* RaSn2Ge4AtF13 [P23]: ML-r2SCAN+rVV10 mean electron mass 1.73 electron masses
* amorphous Ta71N10H10C9 at 2.765 g/cm³: ML-r2SCAN+rVV10 (remark: a learned potential made the glass) formation energy 0.02 eV/atom
* Ho8Cr7O28(SO4) [I222]: ML-HSE06 hybrid DFT (remark: 4f levels left out) estimated band gap 2.10 eV
* Sn2VO4 [Imma]: ML-HSE06 hybrid DFT electronic permittivity 6.51
* film of barium iodide (001) on germanium difluoride (011), fit 2: ML-r2SCAN+rVV10 with HSE06 band edges valence offset (film less substrate) 1.22 eV
* In3AgHg3Pb2S9 [P-1]: ML-r2SCAN meta-GGA static permittivity 30.7
* amorphous La2O3 on monolayer MoS2: ML-r2SCAN with hybrid band edges (remark: a learned potential made the glass; this method failed a lab check) electron barrier 3.72 eV
* MgIn2I4 [P4_2/mbc]: ML-rev-vdW-DF2 estimated band gap 1.68 eV
* Th2Se5 [Pbcn], As_Se, defect formation energy minimized over growth conditions: ML-r2SCAN with HSE06 band edges (remark: further charges may be stable) formation energy with Fermi level in mid gap 0.47 eV
* InGe14As(100) slab [F-43m]: ML-r2SCAN meta-GGA surface energy 0.93 J/m²
* junction between Si0.6875Ge0.3125 and Si0.8125Ge0.1875 (substrate: Si(001)): ML-HSE06 with spin–orbit coupling (remark: this method failed a lab check) hole barrier from the first layer into the second 0.13 eV
* BaErAl3SiO3N4(11-20) slab [P6_3mc]: ML-r2SCAN meta-GGA surface energy 1.82 J/m²